Estimated by a model fitted to DFT

At the estimated r2SCAN+rVV10 level, cubic YAg (100) on orthorhombic Cd₂GeAs₄ (001) (remark: this method failed a lab check: work of separation) shows a work of separation W_sep of 2.81 J/m2.